Estimates, from a fitted model

For each compound: ML-estimated formation enthalpy [eV/atom]; ML-estimated isotropic shear modulus [GPa]; ML-estimated elastic modulus [GPa]; ML-estimated bulk modulus [GPa]; ML-estimated melting point [K]
Au₂Ga₅ -0.19, 24.4, 71, 88, 640
PAu₂ 0.00, 25.4, 69, 101, 980
ClAl₃ -0.53, 26.7, 68, 51, 890
NdCd₃ -0.36, 25.4, 67, 58, 1200
chromium diselenide (CrSe₂) -0.63, 27.4, 67, 42.8, 1300
CeCr₂ 0.06, 26.7, 70, 83, 1300
Al4Rh3 -0.97, 87, 226, 177, 1800
selenium monoxide (SeO) -0.55, 10.8, 27.5, 18.6, 500
Ge₀.₈₀₈Sn₀.₂₀₂Te -0.23, 17.1, 44.5, 34.0, 810
AlIO -2.20, 18.8, 45.5, 28.7, 1200
Rb9PrTe3I18Cl6 -1.18, 5.7, 14.4, 12.0, 730
Ta₅Sn₃ -0.16, 61, 165, 159, 2100
Cs₃TeF -1.87, 8.6, 21.9, 16.3, 900
sodium bismuth fluoride (NaBiF₄) -2.61, 24.7, 64, 54, 920
TlP3 -0.03, 15.5, 39.6, 32.9, 820
V₅Ge₄ -0.38, 94, 223, 143, 1700